To the reader: each result here is what a machine-learned model estimates the named functional would give, not a calculation or measurement. Some random noise has been added.

Note that the ML-predicted r2SCAN segregation energy (dopant energy at the best interface site minus that inside the semiconductor) for an extra Na atom between lattice sites sitting between the Pt₃In (relaxed from COD 9009698) film and the Si (110) surface (remark: an idealized interface) is -1.3 eV.
Next is a single SeB3V defect in α-germanium (remark: all defects neutral), where ML-predicted HSE06 puts the total cluster binding energy at 2.45 eV.
If you need the dopant segregation energy (positive if the dopant prefers the semiconductor interior to every interface site) for the Yb/Si (110) interface with Mn at an interstitial site (remark: an idealized interface), ML-predicted r2SCAN gives -1.67 eV.
Density functional theory with ML-predicted r²SCAN+rVV10 puts the relaxed work of separation (cost per unit area of detaching the film, with the impurity on the more favourable face) for the interface between Ir (111) and ruthenium diboride-structured RuB₂ (110) containing Zr impurities at 4.6e14 cm⁻² (remark: this method has passed no lab check, and failed one on pairs that react) at about 3.77 J m-2.
Next is NiAl (110) on WSi-ended W5Si3-structured W₅Si₃ (110) with 9.7e14 atoms/cm² of Cr between them (remark: not checked against measurements), where ML-predicted r2SCAN puts the work of separation at about 3.2 J m-2.
For Sr (111) on CuAl2-structured W₂B (101) with 7.4 atoms of O per square nanometre trapped beneath the film (remark: not checked against measurements), the relaxed work of separation (impurity left on the energetically preferred surface) at the ML-predicted r2SCAN level of theory is 1.3 J m-2.
For Bi (0001)/W-ended tungsten carbide-structured WC (0001) with F at 5.1 atoms per nm² between film and substrate (remark: not checked against measurements), ML-predicted r2SCAN gives the interfacial work of separation as 0.5 J m-2.
The ML-predicted HSE06 binding energy (positive if they attract) (between neutral defects) for Mn incorporated on the Mo sublattice paired with Se incorporated on the S sublattice (Mn_Mo–Se_S) in 2H-moly disulfide is about 0.30 eV.
In ML-predicted r²SCAN+rVV10, the relaxed separation energy per unit area associated with Sb (0001)/Mo-ended cubic perovskite-structured SrMoO₃ (001) with 8.8 atoms of S per square nanometre between film and substrate (remark: this method has passed no lab check, and failed one on pairs that react) is 0.6 J m-2.
Question: For the In (101)/Co2Si-structured Ni₂Si (210) boundary decorated with H at 2.4 atoms per nm² (remark: this method has passed no lab check, and failed one on pairs that react), what is the work of separation (relaxed, with the impurity staying on whichever surface gives the lower energy) in ML-predicted r²SCAN+rVV10? Answer: about 1.7 J m-2.
The entry for a Hf substitutional on Ce adjacent to a Ge substitutional on Ce in ceria (CeO2) records the ML-predicted HSE06 binding energy of the complex for neutral pair from neutral constituents (positive = bound) as 0.9 eV.
The entry for a Re–Zr defect pair (Re_Si–Zrᵢ) in Si records the ML-predicted HSE06 binding energy for neutral defects (positive if bound) as 2.29 eV.
The ML-predicted HSE06 number for the E_bind for neutral pair from neutral constituents (energy cost of separating the pair) of an Au–Zr defect pair (Au_Ga–Zr_Ga) in beta-Ga2O3 is about 2.3 eV.
We consider substitutional Se placed at the Tl-on-Ge (111) interface (remark: an idealized interface), for which the ML-predicted r2SCAN interface segregation energy (lowest-energy interface site minus semiconductor bulk site) is -2.2 eV.
The cumulative binding energy for a vacant site bordered by one Bi and one Al in substitutional positions in diamond-cubic Ge (Fd-3m) (remark: all defects neutral), according to ML-predicted HSE06, is 2.4 eV.
As for the interface between Ag (001) and rock salt-structured HfC (001) containing S at a dose of 5.6e14 cm^-2 (remark: not checked against measurements), the interfacial work of separation with ML-predicted r2SCAN comes out at 0.2 J m-2.
The ML-predicted HSE06 functional places the binding energy (positive if they attract) (between neutral defects) for interstitial C next to interstitial Hf in bixbyite In2O3 (Ia-3) at 0.6 eV.
We report the ML-predicted HSE06 binding energy (positive if they attract) (between neutral defects) for a Mg–Au defect pair (Mg_{Cu}–Auᵢ) in cuprite dicopper oxide as 1.73 eV.
